Machine-learning estimates for real and hypothetical materials.

Formula & Space group & Case & Method & Remark & Result \\
\hline
C26H30N8O6V2 & P-1 & - & ML-r²SCAN+rVV10 & - & average electron effective mass 12.7 m₀ \\
RuSi4(110) surface & #59 & - & ML-r2SCAN & - & work function 4.78 eV \\
nickel & #64 & dilute limit of La doping & ML-r²SCAN+rVV10 & - & ΔH_sol (elemental solute reference) 1.91 eV \\
CdInTe2 & R-3m & - & ML-r2SCAN & - & E_form -0.39 eV per atom \\
DyCuGe & P63mc & - & ML-r2SCAN & - & E_form -0.77 eV per atom \\
non-crystalline (HfO2)0.63(Y2O3)0.151(Ta2O5)0.123(La2O3)0.096 & - & - & ML-r²SCAN+rVV10 & a learned potential made the glass & dens. 7.90 g cm⁻³ \\
non-crystalline (SnO2)0.851(In2O3)0.08(Ta2O5)0.034(B2O3)0.034 & - & - & ML-r²SCAN+rVV10 & a learned potential made the glass & formation energy per atom -1.86 eV per atom \\
KAsSb2 & Cmcm & - & ML-r²SCAN+rVV10 & - & shear modulus 11.2 GPa \\